ML estimates for known or invented materials (not calculations)

Q: What does ML-r2SCANh give for Ba2PuSbO6 in I4/m?
A: The electronic permittivity is 4.33.

Q: What does ML-r2SCAN with HSE06's shift give for amorphous Al0.58Nb0.26Ta0.16O1.92 (remark: a learned potential made the glass; this method failed a lab check)?
A: The estimated Tauc gap is 4.45 eV.